Estimates, from a fitted model

Each compound, then its ML-estimated elastic constant c12 [GPa]
Ta2C0.874S0.046: 167
Ar0.92W0.08: 3.17
Rb3As2F9: 11.0
Ag-Au compound Ag0.99Au0.01: 92
C0.02Ru0.98S1.92: 61
Mn2.43Fe0.376Zn0.094Ca0.12Al1.98Si3O12 (space group Ia-3d): 111
CeSi2Pd2Rh2: 113
Mn-Pd compound Mn0.955Pd0.045: 61
Ag-Ni compound Ag0.94Ni0.06: 88
Rb2BiAgCl6 (rubidium bismuth silver chloride): 20.9
CdV (space group Fd-3m): 64
KTa0.7P0.3S3: 14.3
Nb0.84Mo0.16: 139
Gd2FeAl4Si2: 55
Mn-Cr compound Mn3Cr2: 43.3
Gd2SiF2: 56